Surrogate-model predictions

With surrogate r2SCAN+rVV10, we obtain for HfB2 (10-11) (P6/mmm) covered by FePt (100) (P4/mmm) a W_sep of 3.88 J m⁻².

With surrogate r2SCAN+rVV10, we obtain for TiH2 (101) (I4/mmm) covered by VIr3 (111) (Pm-3m) a W_sep of 3.69 J m⁻².

Calculations on LaGaO3 (110) (Pnma) covered by LaFeO3 (110) (Pnma) with surrogate r2SCAN+rVV10 yield a W_sep of 3.25 J m⁻².

Calculations on Sr4As2O (001) (I4/mmm) covered by Gd3NbO7 (010) (Cmcm) with surrogate r2SCAN+rVV10 yield a W_sep of 0.97 J m⁻².

Calculations on VTc (111) (Pm-3m) covered by AuZn (100) (Pm-3m) with surrogate r2SCAN+rVV10 yield a W_sep of 3.95 J m⁻².

With surrogate r2SCAN+rVV10, we obtain for Cr(110) on Ca-ended CaSnO3(010) (orthorhombic perovskite structure) (remark: this method failed a lab check: a work of adhesion's change between two substrates) a W_sep of 1.46 J m⁻².

Calculations on MgF2 (101) (P4_2/mnm) covered by KPrS2 (0001) (R-3m) with surrogate r2SCAN+rVV10 yield a W_sep of 0.22 J m⁻².

With surrogate r2SCAN+rVV10, we obtain for Gd2BiO2 (101) (I4/mmm) covered by TiB (101) (Pnma) a W_sep of 2.89 J m⁻².

Calculations on La (111) on B-terminated HfB2 (0001) (aluminium diboride type) with surrogate r2SCAN+rVV10 (remark: this method has passed no lab check, and failed one on pairs that react) yield a W_sep of 4.67 J m⁻².

Calculations on CeO2 (110) (Fm-3m) covered by ZrSi2 (001) (Cmcm) with surrogate r2SCAN+rVV10 (remark: this method failed a lab check: work of separation) yield a W_sep of 1.67 J m⁻².

Calculations on I4/mcm CoSn2(101) on Fm-3m MnS(100) with surrogate r2SCAN+rVV10 (remark: this method failed a lab check: work of separation) yield a W_sep of 0.63 J m⁻².

Calculations on CuI (110) (F-43m) covered by BAs (110) (F-43m) with surrogate r2SCAN+rVV10 yield a W_sep of 0.32 J m⁻².

With surrogate r2SCAN+rVV10, we obtain for Sn (100) on Al-terminated Ti2AlC (0001) (211 MAX type) (remark: this method has passed no lab check, and failed one on pairs that react) a W_sep of 1.51 J m⁻².

Calculations on SnSe (010) (Cmcm) covered by LaCuO3 (01-12) (R-3c) with surrogate r2SCAN+rVV10 (remark: this method failed a lab check: work of separation) yield a W_sep of 1.74 J m⁻².

Calculations on Sb2S3 (100) (Pnma) covered by MoO3 (100) (Pnma) with surrogate r2SCAN+rVV10 yield a W_sep of 0.2 J m⁻².

Calculations on MgV2O6 (10-1) (C2/m) covered by Nb2Se (100) (C2/m) with surrogate r2SCAN+rVV10 (remark: this method failed a lab check: work of separation) yield a W_sep of 2.31 J m⁻².